Please note that all values here are machine-learned estimates of the indicated method's results, not actual calculations or measurements. Some random noise has been added.

According to estimated r2SCAN+rVV10, the relaxed separation work for Cd(0001) on LiTaO3(11-20) with N at a dose of 3.7e14 cm^-2 between them (remark: this method failed a lab check: a work of adhesion's change between two substrates) equals 0.6 J/m^2.
Modelling the interface between Bi(0001) and Ta-ended TaB2(0001) containing 2.4 O atoms per square nanometre (remark: this method has passed no lab check, and failed one on pairs that react) with estimated r2SCAN+rVV10, one finds that the film-substrate work of separation (including relaxation, with the impurity remaining on the surface where it is more stable) is 1.5 J/m^2.
Checked the estimated r2SCAN separation energy per unit area (after relaxation, impurity kept on the side that minimizes the energy) for a film of In(101) on VC(001) with N at 5.8 atoms per nm² at the interface (remark: not checked against measurements) and got 0.46 J/m^2.
Method: estimated r2SCAN; property: interfacial work of separation; structure: Pt(111) on InTaO4(-111) with 3.5 atoms/nm² of B where the two meet (remark: not checked against measurements); value: 1.24 J/m^2.
In the estimated r2SCAN+rVV10 description of V(110) on Ti5Si3(10-10) with Al at an areal density of 6.6 nm^-2 trapped beneath the film (remark: this method has passed no lab check, and failed one on pairs that react), the work of adhesion (energy per area to part the interface into relaxed surfaces, leaving the impurity where the energy is lower) is 3.25 J/m^2.
The predicted work of separation (relaxed, with the impurity staying on whichever surface gives the lower energy) for the Co(0001)/Ta-ended tungsten carbide-type TaN(10-11) interface after the addition of 2.5e14 Al atoms per square centimetre (remark: this method has passed no lab check, and failed one on pairs that react), using estimated r2SCAN+rVV10, is about 4.13 J/m^2.
For Ag(001) bonded to HfSi(111) with B at 4.1 atoms per nm² in between (remark: this method has passed no lab check, and failed one on pairs that react), estimated r2SCAN+rVV10 gives the separation energy per unit area (after relaxation, impurity kept on the side that minimizes the energy) as 2.4 J/m^2.
For the relaxed interfacial work of separation for the interface between TiN(001) and Ti-ended TiB2(0001) containing an amount of B equivalent to 1/2 ML (remark: not checked against measurements), the estimated r2SCAN value is 2.6 J/m^2.
In this work, the relaxed separation work for Cu(001) in contact with W2C(111) across an interface containing a sheet density of 1.0e15 Cr atoms per cm² (remark: this method has passed no lab check, and failed one on pairs that react) at the estimated r2SCAN+rVV10 level is about 4.1 J/m^2.
The value we adopt for the estimated r2SCAN relaxed interfacial work of separation of the Tl(0001)/Ti2N(110) interface with an amount of Ti equivalent to 1.20 ML (remark: not checked against measurements) is 2.2 J/m^2.
